Within ML-r²SCAN+rVV10 with HSE06 band edges, TiSi2(021) [Cmcm]/monoclinic SrBi2O4(100), lattice match 2 (remark: this method failed a lab check) is found to have an electron injection barrier of 0.8 eV. BiGa3Te6 (space group I-43m) was studied in ML-r2SCAN meta-GGA, where its bulk modulus B equals 15 GPa. Within ML-r2SCAN meta-GGA, an ordered Mg0.25Hg0.25Zn0.5S(112) slab (space group I-4, No. 82) is found to have a surface energy γ of 0.6 J m⁻². Mn9Co7 (space group Cmmm) was studied in ML-r2SCAN meta-GGA, where its ωp equals 3.0 eV. Ag16SnCa7Ge8Se32 (space group P1) was studied in ML-HSEsol, where its predicted bandgap energy equals 1.3 eV. amorphous Sc0.6La0.4O1.5 on GaN was studied in ML-r²SCAN with hybrid band edges (remark: a learned potential made the glass; this method failed a lab check), where its conduction-edge offset (insulator relative to the semiconductor) equals 1.7 eV. Sr5Ga12Fe8Ni16Pd24 (space group I4/mmm, No. 139) was studied in ML-r2SCAN meta-GGA, where its formation energy equals -0.4 eV atom⁻¹. the trigonal MgBr2(0001)/hexagonal Na3Sb(10-11) heterojunction, lattice match 4 was studied in ML-r²SCAN+rVV10 with HSE06 band edges, where its valence band step from the substrate to the film equals -4.9 eV. Within ML-r2SCAN meta-GGA, amorphous Fe63Cr22Nb15 (remark: a learned potential made the glass) is found to have a per-atom formation energy of 0.2 eV atom⁻¹. The (001) surface of Ba3BiRu2O9 (space group C2/c) (from the bulk band edges) was studied in ML-r2SCAN meta-GGA, where its ionisation energy equals 3.5 eV. Within ML-HSE06 hybrid DFT, Nd2AlO3Sb (space group I4mm, No. 107) (remark: 4f levels left out) is found to have a predicted bandgap energy of 0.6 eV. Within ML-r²SCAN+rVV10, the interface between Na(110) and C54-type TiSi2(111) (remark: this method failed a lab check) is found to have a W_sep of 1.1 J m⁻². Within ML-HSE06 hybrid DFT, SrMo6Se6 (space group P-3, No. 147) is found to have a predicted bandgap energy of 0.0 eV. Within ML-HSE06 hybrid DFT, Sr4ZrTi2SnO12 (space group P63mc, No. 186) is found to have a predicted bandgap energy of 4.3 eV. Within ML-r2SCAN meta-GGA, a Rh2O3(010) slab (space group Pbcn, No. 60) (from the bulk band edges) is found to have an ionisation energy of 6.2 eV. La4NSe3Br3 (space group P63mc, No. 186) (300 K) was studied in ML-r2SCAN meta-GGA, where its isotope-pure lattice thermal conductivity (LTC) equals 0.6 W/mK. an AlSn4Se8(110) slab (space group F-43m, No. 216) was studied in ML-r2SCAN meta-GGA, where its surface energy γ equals 0.2 J m⁻². Within ML-r²SCAN+rVV10, a monoclinic TiO(20-1)/hexagonal NbSe2(0001) stack (remark: this method failed a lab check) is found to have a W_sep of 2.1 J m⁻². Within ML-r²SCAN+rVV10 with HSE06 band edges, the cubic CaS(100)/pyrochlore Lu2Sn2O7(110) heterojunction is found to have a valence band step from the substrate to the film of 1.8 eV. Within ML-r²SCAN+rVV10, a BeBSiN3(30-1) slab (space group Cc, No. 9) is found to have a surface energy γ of 2.8 J m⁻². Pt7Cu on GaAs(001) was studied in ML-r2SCAN meta-GGA, where its energy per unit interface area equals -0.2 J m⁻². Within ML-r2SCAN meta-GGA, RuO(PO4) (space group C2/c, No. 15) (300 K) is found to have an isotope-pure lattice thermal conductivity (LTC) of 10 W/mK. amorphous Sb84Y16 oxynitride with 38% N was studied in an ML model of a learned potential, where its mass density ρm equals 5.2 g/cm³. Within ML-r²SCAN+rVV10, amorphous In51Ga10Se39 (remark: a learned potential made the glass) is found to have an E of 40 GPa.